Task: estimate the ML model of the study of a defect (r2SCAN, against HSE06's band edges) result for the point defect Ni(Ga) in InGa3P4 (P-43m, No. 215) (remark: further charges may be stable).
Answer: defect formation energy at mid-gap under the most favorable growth conditions 1.3 eV

Q: What does an ML model of the study of a defect (r2SCAN, against HSE06's band edges) give for the point defect P(S) in MgBe2S3 (Cmc2_1, No. 36) (remark: further charges may be stable)?
A: The defect formation energy at mid-gap under the most favorable growth conditions is 0.8 eV.